Surrogate-model predictions for materials that may not exist

- Mn3Zn5Cr3Te3O26 (No. 102): ML-r2SCAN+U largest on-site spin moment (sphere-integrated) 2.66 μ_B
- MnSc5Al2 (No. 139): ML-r2SCAN largest on-site spin moment (sphere-integrated) 3.70 μ_B